Output of a DFT surrogate for materials that may not exist:

| Crystal | Space group | Functional | Electron effective mass [electron masses] |
|---|---|---|---|
| Be4Zn2Ga3Cu3S12 | R-3 | ML-r2SCAN | 0.36 |
| VZnInMo3O10 | Cc, no. 9 | ML-r2SCAN+U | 11.2 |
| Bi9Mn5O19 | Fmm2, no. 42 | ML-r2SCAN+U | 0.65 |
| CaMn2O3 | P-3m1, no. 164 | ML-r2SCAN+U | 0.39 |
| Lu7YO12 | I212121, no. 24 | ML-r2SCAN | 0.48 |
| Fr2RbSb | F-43m, no. 216 | ML-r2SCAN+rVV10 | 0.153 |
| C2H6N4O4PRb | Fdd2, no. 43 | ML-r2SCAN+rVV10 | 9.6 |
| Cs3Mg2H14C6Br2Cl9 | I4/mmm, no. 139 | ML-r2SCAN+rVV10 | 0.85 |
| La2HgThO6 | R-3m, no. 166 | ML-r2SCAN | 0.97 |
| HCaF4 | C2/m | ML-r2SCAN+U+rVV10 | 8.0 |
| C7H6O4N3Te2Cl | P1, no. 1 | ML-r2SCAN+rVV10 | 3.6 |
| Ca5I2O12 | P1, no. 1 | ML-r2SCAN | 0.73 |
| KLiPuSe3 | P21/m, no. 11 | ML-r2SCAN+rVV10 | 12.2 |
| Rb3Ba3TiF13 | C2, no. 5 | ML-r2SCAN | 48 |
| Ba2SmZn2Se2I3O11 | P4bm | ML-r2SCAN | 0.96 |
| Ba7ZnSe8 | P-4m2, no. 115 | ML-r2SCAN, without spin-orbit coupling, over all directions | 0.43 |
| Rb3Ac(BO3)2 | P-3m1, no. 164 | ML-r2SCAN | 0.53 |
| Dy15Ga3Co2Se18S12 | P-1, no. 2 | ML-r2SCAN | 6.3 |
| C38H30CuN4O4 | P-1, no. 2 | ML-r2SCAN+rVV10 | 17.3 |
| Ba4Li3Ag4Sn3BiSe15 | P-1, no. 2 | ML-r2SCAN+rVV10 | 0.65 |
| CsLaSeS | R3m, no. 160 | ML-r2SCAN+rVV10 | 0.59 |
| BaZr5O11 | P21/c, no. 14 | ML-HSE06 with spin-orbit coupling where it matters, over all directions | 2.50 |
| NiSn2F6 | C2/c | ML-r2SCAN+U | 2.38 |
| Rb2MgHfO2F4 | P4/mmm, no. 123 | ML-r2SCAN | 0.73 |